Approximate values: calculated results with some random noise added.

Q: What is the approximate DFT (r2SCAN) transition level above valence band (+4/+3) for an oxygen divacancy in hexagonal La2O3 (remark: v_O–v_O(+4) may not be converged)? A: about 2.7 eV.
Approximate DFT (r2SCAN) predicts the vacancy formation energy for Cu migration by the vacancy mechanism in Ru (P63/mmc, hcp, on Ru's site, paired with a vacancy of Ru) to be 2.57 eV.
The entry for a complex of an In dopant on a Cd site and H in an interstitial position in sphalerite-type CdTe records the approximate hybrid DFT (HSE06) metastable transition level below conduction band (+2/+1) as about 0.4 eV.
Approximate hybrid DFT (HSE06) predicts the partition energy (inside Si0.5Ge0.5 less inside Si) for an interfacial Tl_Ge or Tl_Si defect in the Si0.5Ge0.5/Si(110) heterostructure (1.19 × 10¹⁴ atoms per square centimeter) (remark: the alloy is an ordered stand-in) to be about -0.27 eV.
According to approximate hybrid DFT (HSE06), the segregation energy (from the interior of Si) for Cl in an interfacial interstitial site of the Si0.5Ge0.5/Si(001) heterostructure (1.69 × 10¹⁴ atoms per square centimeter) (remark: the alloy is an ordered stand-in) equals -0.1 eV.
Result for F in Al at 800 K, approximate DFT (r2SCAN) level, free energy of segregation to grain boundaries: about -0.56 eV.
We report the approximate DFT (r2SCAN) upper bound on the migration barrier (in all three dimensions) for S migration by the interstitial mechanism in ZrO2 (P21/c, monoclinic, charge -2) (remark: r2SCAN's barrier changed by +0.90 eV from the smaller supercell to the larger, so it may not be converged in the cell's size; The r2SCAN search in 240 sites also met a path whose top is at only about 1.1 eV) as about 3.29 eV.
